{"compound": "CTa(PO4)3", "space_group": "#161", "method": "ML-DFT (r2SCAN)", "static dielectric constant": 8.1}
{"compound": "monolayer WSe2 on Mo(110)", "method": "ML-r2SCAN+rVV10 with HSE06 band edges", "remark": "this method failed a lab check", "electron Schottky barrier [eV]": 0.74}
{"compound": "Rh2As", "space_group": "#38", "method": "ML-DFT (r2SCAN)", "estimated electronic band gap [eV]": 0.00}
{"compound": "gallium selenide (GaSe)", "space_group": "#194", "system": "Br replacing Se (Br_Se)", "method": "ML-hybrid DFT (HSE06)", "remark": "further charges may be stable", "transition level ε(1-/0) measured from the VBM [eV]": 1.39}
{"compound": "amorphous Ge30Ag8Se35Te27", "method": "ML-DFT (r2SCAN)", "remark": "a learned potential made the glass", "static relative permittivity": 19.0}
{"compound": "Pd3Fe/ZrO2", "method": "ML-DFT (r2SCAN)", "remark": "a learned potential made the glass", "ideal work of separation with unrelaxed surfaces [J m-2]": 1.25}
{"compound": "Cs4HfS4", "space_group": "#121", "method": "ML-r2SCAN+rVV10", "electron effective mass m* [m0]": 0.76}
{"compound": "Bi7Ta3Se18", "space_group": "#1", "method": "ML-r2SCAN+rVV10", "estimated electronic band gap [eV]": 0.60}
{"compound": "melt-quenched amorphous Zn0.3W0.28Si0.25Sn0.17O1.98", "method": "ML-r2SCAN+rVV10", "remark": "a learned potential made the glass", "formation energy E_f [eV atom⁻¹]": -2.19}
{"compound": "Ba2Ca2CoBiO8", "space_group": "#4", "method": "ML-DFT (r2SCAN)", "electron effective mass m* [m0]": 2.02}
{"compound": "CaPdSn2", "space_group": "#63", "method": "ML-DFT (r2SCAN)", "estimated electronic band gap [eV]": 0.00}
{"compound": "NaNbO3/LaAlO3 on Sr0.5Pb0.5HfO3(001)", "method": "an ML model of a dielectric-dependent hybrid+SOC", "remark": "this method failed a lab check", "CBM of LaAlO3 relative to NaNbO3 [eV]": 1.88}
{"compound": "melt-quenched amorphous Fe0.39Co0.14B0.34P0.13", "method": "ML-DFT (r2SCAN)", "remark": "a learned potential made the glass", "formation energy E_f [eV atom⁻¹]": -0.07}
{"compound": "amorphous SiO2/HfO2 with an oxide layer of 75% Be and 25% V", "method": "ML-DFT (r2SCAN)", "remark": "a learned potential made the glass; this method failed a lab check; the HfO2 is largely crystalline", "Vt shift [V]": 0.089}
{"compound": "Rb2MnCl6", "space_group": "#225", "method": "ML-r2SCAN+U+rVV10 and HSE06", "ε∞": 3.39}
{"compound": "GeTi3O8(001) slab", "space_group": "#2", "method": "ML-DFT (r2SCAN)", "specific surface energy [J m-2]": 0.87}